# Predictions of a model fitted to DFT for real and hypothetical materials (not calculations)

crystal	space group	case	theory	remark	result
Mn2CoRh	I-4m2	-	ML-r2SCAN meta-GGA	-	rigidity modulus 78 GPa
amorphous 48.7MgO-45.5SnO2-5.8In2O3 (mol%)	-	-	ML-r2SCAN+rVV10	a learned potential made the glass	E 129 GPa
Ba12Ag6In	Im-3	-	ML-r2SCAN meta-GGA	-	bulk modulus B0 15.1 GPa
bilayer CrAgP2S6	-	-	ML-r2SCAN+rVV10	this method failed a lab check	W_sep 0.252 J/m²
HfCu2Zn5	Immm	-	ML-r2SCAN meta-GGA	-	bulk modulus B0 117 GPa
Sr4Ca2NiTe12Pd2	Fd-3m	V_Sr^{0}, Sr-rich conditions	ML-r2SCAN+rVV10	-	ΔEf 4.95 eV
InP–GaAs0.625P0.375 heterointerface, coherently strained to (110)-oriented GaAs	-	-	ML-HSE06 with spin–orbit coupling	this method failed a lab check	electron barrier from InP into GaAs0.625P0.375 0.24 eV
Cs2MnCl5	I4mm	-	ML-HSE06 hybrid DFT	-	predicted bandgap 2.04 eV
CaLaPd2Sn2	P-3m1	-	ML-r2SCAN meta-GGA	-	predicted bandgap 0.00 eV
cubic PbSe(111) covered by orthorhombic LiC(112)	-	-	ML-r2SCAN+rVV10 with HSE06 band edges	-	hole barrier from LiC into PbSe -3.04 eV
Sc6Hf3Ge2C6	C2/m	-	ML-r2SCAN meta-GGA	-	rigidity modulus 90 GPa
CaYNi2Sc4	Amm2	-	ML-r2SCAN meta-GGA	-	formation energy per atom -0.17 eV/atom
Cs3Al7(001) surface	Cmmm	-	ML-r2SCAN meta-GGA	-	work function Φ 1.83 eV
NaAlSnO4	Pnma	-	ML-r2SCAN meta-GGA	without LO-TO splitting	highest phonon wavenumber at q = 0 (without LO–TO splitting) 789 cm-1
tetragonal Cu2ZnSiTe4(001) covered by orthorhombic InS(101)	-	-	ML-r2SCAN+rVV10 with HSE06 band edges	-	hole barrier from InS into Cu2ZnSiTe4 -0.75 eV
LuHfTaN4	P21/c	(010) surface	ML-r2SCAN+rVV10	-	ionization potential (IP) 4.52 eV
GaAs0.5625P0.4375–Al0.8125Ga0.1875As0.6875P0.3125 heterointerface, coherently strained to (001)-oriented GaAs	-	-	ML-HSE06 with spin–orbit coupling	this method failed a lab check	electron barrier from GaAs0.5625P0.4375 into Al0.8125Ga0.1875As0.6875P0.3125 -0.20 eV
ZnV2O6	C2/c	(11-1) surface, from the bulk band edges	ML-HSE06 hybrid DFT	-	ionization potential (IP) 9.63 eV
Rb3Nb2Pb3I10Br7	P4/mbm	-	ML-r2SCAN+rVV10	-	conduction-band effective mass 2.70 m_e
Be2CO4	R-3	V_C	ML-HSE06 hybrid DFT	further charges may be stable	(0/+1) defect level above the top of the valence band 2.13 eV
InAs0.9375P0.0625–AlSb heterointerface, coherently strained to (001)-oriented GaAs0.5625Sb0.4375	-	-	ML-HSE06 with spin–orbit coupling	this method failed a lab check	electron barrier from InAs0.9375P0.0625 into AlSb 0.96 eV
TiPtGe	F-43m	Al_Ge, at the allowed chemical potentials that minimize its formation energy	ML-r2SCAN with HSE06 band edges	further charges may be stable	midgap formation energy -0.23 eV
Ca4Cd3IBr12	P2_1	-	ML-r2SCAN+rVV10	-	formation energy per atom -1.71 eV/atom
VAs2PO8	R-3c	-	ML-r2SCAN meta-GGA	-	formation energy per atom -1.82 eV/atom
WAl3	I4/mmm	Al vacancy hopping, path: the easiest	ML-r2SCAN on a learned potential's paths	-	migration energy barrier 0.86 eV
Ta3V3Ga2Cu2Pd2	Amm2	-	ML-r2SCAN meta-GGA	-	electrical resistivity at 300 K 106 μΩ cm
Mg2Ge3O8	P4_332	-	ML-r2SCAN meta-GGA	-	mean linear CTE at room temperature 5.2 10⁻⁶/K
Zr-terminated ZrB2(0001) covered by NiAl(110)	-	-	ML-r2SCAN+rVV10	this method failed a lab check	ideal work of separation 4.00 J/m²
Ca4Zn3Mg	R-3m	-	ML-r2SCAN meta-GGA	-	rigidity modulus 20.9 GPa
KBiS2	R-3m	F on S's site, in the growth that favours it most	ML-r2SCAN+rVV10 with HSE06 band edges	further charges may be stable	midgap formation energy 0.28 eV
Sc6IrAg5	Immm	-	ML-r2SCAN meta-GGA	-	rigidity modulus 35.0 GPa
LiSrYbAlSnSe2	P6_3/mmc	-	ML-r2SCAN meta-GGA	-	formation energy per atom -1.38 eV/atom